Calculated results with some random noise added

Q: What does approximate HSE06 give for a complex of the Cd-on-Ga substitution and C occupying one N site at nearest-neighbour separation in wurtzite GaN?
A: The +2/-1 level relative to the VBM is 0.59 eV.